The numbers that follow are not calculations or measurements: all are machine-learned estimates of what the specified method would give. Some random noise has been added.

We consider V(110) bonded to Zr-ended Zr2SnC(0001) (211 MAX structure) with 2/3 ML of Ti in between (remark: not checked against measurements), for which the surrogate r2SCAN work of adhesion (energy per area to part the interface into relaxed surfaces, leaving the impurity where the energy is lower) is 3.16 J/m².
System: TiAl(101) on tetragonal zirconia-type HfO2(001) with Ti at 0.50 monolayer coverage trapped beneath the film (remark: this method failed a lab check: a work of adhesion's change between two substrates); functional: surrogate r2SCAN+rVV10; impurity-modified work of separation: about 2.96 J/m2.
Using surrogate r2SCAN, we find that the relaxed separation work (lower of the values for leaving the impurity on the film or on the substrate) for Au(111) on WO3(001) (monoclinic tungsten trioxide structure) with H at 0.73 monolayer coverage where the two meet (remark: not checked against measurements) is 0.1 J/m2.
With the surrogate r2SCAN+rVV10 functional, the separation energy per unit area (after relaxation, impurity kept on the side that minimizes the energy) for the interface between Tl(0001) and rock salt-type TaC(001) containing 5.0e14 atoms/cm² of S (remark: this method has passed no lab check, and failed one on pairs that react) works out to 1.0 J/m2.
According to surrogate r2SCAN, the relaxed separation work for a layer of Ta(110) on a substrate of HfO2(-111) (baddeleyite structure) with 3/4 ML of C sandwiched between them (remark: not checked against measurements) equals 1.2 J/m2.
In this work, the work of separation (relaxed separated slabs minus the joined interface, per unit area, with the impurity on its preferred side) for the Pt(001)-on-SrHfO3(001) (orthorhombic perovskite structure) interface carrying a sheet density of 7.4e14 B atoms per cm² (remark: this method failed a lab check: a work of adhesion's change between two substrates) at the surrogate r2SCAN+rVV10 level is about 2.17 J/m².
Density functional theory with surrogate r2SCAN puts the work of separation (relaxed separated slabs minus the joined interface, per unit area, with the impurity on its preferred side) for ε-TaN-type TaN(10-11) coated with Os(0001), with Mg at an areal density of 11.7 nm^-2 at the boundary (remark: not checked against measurements) at 2.2 J/m².
